The numbers that follow are not calculations or measurements: all are machine-learned estimates of what the specified method would give. Some random noise has been added.

Within the ML-predicted HSE06 approximation, the binding energy Eb (neutral pair from neutral constituents, positive means attraction) for a Mn–Pt defect pair (Mn(N)–Pt(Si)) in sinoite (disilicon dinitride oxide) takes the value about 4.9 eV.
With exchange and correlation described by ML-predicted HSE06, the binding energy for neutral defects (isolated defects minus complex) for a substitutional B impurity at the Ge site adjacent to the Ta interstitial (B_Ge–Ta_i) in rutile germanium(IV) oxide is 6.21 eV.
For the Co-O pair (Co(i)–O(i)) in θ-Al2O3, the pairing energy (neutral defects, positive means attraction) at the ML-predicted HSE06 level of theory is 3.74 eV.
The ML-predicted HSE06 data give the complex binding energy for neutral defects (positive = bound) for H on N's site next to interstitial Co in wurtzite AlN (P63mc) as 4.2 eV.
For Bi on Te's site next to Se on Te's site in zinc-blende CdTe (F-43m), the ML-predicted HSE06 E<sub>b</sub> (neutral defects, isolated defects minus complex) is 0.3 eV.
For the binding energy (energy released on pairing) for neutral pair from neutral constituents of a W vacancy next to a Sc substitutional on W in tungstenite (WS2) (P63/mmc, #194), ML-predicted HSE06 yields 0.0 eV.
Note on interstitial B next to interstitial C in alpha-SnO (P4/nmm): E_bind (neutral pair from neutral constituents, positive = bound) with ML-predicted HSE06 is 1.3 eV.
For a system consisting of the fluorine-niobium pair (F_S–Nb_i) in zincblende zinc sulfide, the ML-predicted HSE06 Eb for neutral defects (positive if bound) is 1.6 eV.
We consider silicon-site hafnium neighboring aluminum at an interstitial site (Hf_{Si}–Al_{i}) in 4H-silicon carbide, for which the ML-predicted HSE06 binding energy E_b (positive means attraction) for neutral pair from neutral constituents is 0.3 eV.
